The numbers that follow are not calculations or measurements: all are machine-learned estimates of what the specified method would give. Some random noise has been added.

For the Al_i defect held at a vacancy with four Sn on neighbouring lattice sites in Si-I (remark: all defects neutral), ML-predicted HSE06 gives the stepwise interstitial binding energy as 2.4 eV.
In the case of the zinc–hydrogen complex (Znᵢ–Hᵢ) in diamond cubic silicon, the binding energy (neutral defects, > 0 is attractive) from ML-predicted HSE06 is 1.27 eV.
The ML-predicted HSE06 value of the E_bind (energy released on pairing) for neutral pair from neutral constituents for a pair made of Ag at the Ge position and interstitial B in zinc blende SiGe (F-43m, ordered arrangement of the alloy atoms) is 3.3 eV.
For the Eb for neutral defects (energy cost of separating the pair) for a complex of tantalum at a substitutional site and yttrium at a substitutional site (Ta_Si–Y_Si) in diamond cubic silicon, the ML-predicted HSE06 value is 3.8 eV.
Next is In on Ge's site next to Nb on Si's site in zinc-blende SiGe (F-43m, an ordered alloy), where ML-predicted HSE06 puts the Eb (neutral defects, > 0 is attractive) at about 0.59 eV.
For the association energy for neutral pair from neutral constituents (positive = bound) of the sulfur–selenium complex (S_{Ge}–Se_{Si}) in zinc blende SiGe (an ordered alloy), ML-predicted HSE06 yields 2.0 eV.
The ML-predicted HSE06 number for the overall cluster binding energy (all species neutral, positive when more stable than the fully separated parts) of a vacancy whose nearest neighbours include three Bi and one Te in diamond-cubic germanium (Fd3̄m) is about 7.0 eV.
The ML-predicted HSE06 binding energy (positive if they attract) (between neutral defects) for a complex of ruthenium on the germanium site and nickel at an interstitial site in zincblende SiGe (long-range-ordered alloy) is 1.37 eV.
The entry for the Sc_i–B_i pair in zincblende SiGe (F-43m, an ordered alloy) records the ML-predicted HSE06 pair binding energy (neutral pair from neutral constituents, positive = bound) as 1.99 eV.
With exchange and correlation described by ML-predicted HSE06, the interstitial-to-cluster binding energy for chlorine at an interstitial site added to a dopant-vacancy complex of composition Se4V in Si (remark: all defects neutral) is 1.5 eV.
The value we adopt for the ML-predicted HSE06 attachment energy (one extra neutral interstitial joining a neutral cluster, positive if bound) of Si (silicon) containing the Au_i defect attached to a dopant-vacancy complex of composition Ge2V is 5.71 eV.
Note on Bi on Si's site next to Ga on Si's site in zinc-blende SiGe (F-43m, an ordered alloy): binding energy of the complex for neutral pair from neutral constituents (energy cost of separating the pair) with ML-predicted HSE06 is about 1.5 eV.
